Formula & Space group & Method & Logarithmic derivative of the magnetic moment with respect to volume \\
\hline
MgSb2Co2 & P4/mbm & ML-DFT-r2SCAN & 3.27 \\
Nb3Cr21Fe16Ir24 & P-3 & ML-DFT-r2SCAN & 1.40 \\